triclinic La₂Nd₄Se₂S₄O₂₁ in P1̄, no. 2; ML-r2SCAN+U; hole mass 10.5 m_e